Estimates, from a fitted model

Table. ML-estimated melting point [kelvin].
Mn3Ca is 1274
KPb2I5 is 706
Rh3Fe5 is 1710
Yb3Dy is 1105
PdIn2 is 1073
MgP2 is 1277
Na3LaC3O6 is 1050
TiNiBr2Cl4 is 611